A fitted model's guesses for possibly hypothetical materials (not simulated directly)

The (1-10) surface of Y2Tm3Mo2 (P-1) was studied in ML-DFT (r2SCAN), where its work function equals 3.04 eV. Within ML-r2SCAN+rVV10, a Sb(0001) contact to monolayer ZrNCl is found to have a unrelaxed work of separation of 0.20 J/m². Within ML-r2SCAN+rVV10, palladium(IV) oxide (PdO2) (I-42d) is found to have an energy of formation of -0.34 eV/atom. RaAlH5 (Pna21) was studied in ML-DFT (r2SCAN), where its mean electron mass equals 0.62 m_e. Dilute-limit Ti incorporation in body-centered cubic columbium was studied in ML-DFT (r2SCAN), where its heat of solution from its element equals 0.20 eV. The (211) surface of MgRh6Os3 (P-4b2) was studied in an ML model of the study of adsorption in HSE06 (starting from r2SCAN's structures), where its adsorption energy of S by HSE06 equals -2.64 eV. Within ML-r2SCAN+rVV10, amorphous Zn75W13Ga12 oxide (remark: a learned potential made the glass) is found to have a density of 5.89 g/cm³. Rb4Cu3F10 (C2) was studied in ML-r2SCAN and HSE06, where its static permittivity equals 6.7.